This document contains no calculations or measurements, only machine-learned estimates of what each named method would give. Some random noise has been added.

Method: estimated HSE06; property: trapping energy (energy released when the neutral cluster binds one more neutral interstitial); structure: the defect in Ge made by adding Au at an interstitial site to the Mg4V complex; value: 4.0 eV.
As for the first-neighbour pair formed by In on the Si sublattice and the V_Ge defect in SiGe, the binding energy (separated minus paired, all defects neutral) with estimated HSE06 comes out at 1.9 eV.
This section concerns the 1NN complex of a single W vacancy with an extra N atom between lattice sites in bulk 2H-WS2 (remark: all defects neutral), whose binding energy in estimated HSE06 is about 1.3 eV.
If you need the relaxed work of separation for the K(110)/calcium hexaboride-type LaB6(111) interface after the addition of Cr at an areal density of 6.7 nm^-2 (remark: this method has passed no lab check, and failed one on pairs that react), estimated r2SCAN+rVV10 gives 0.8 J/m2.
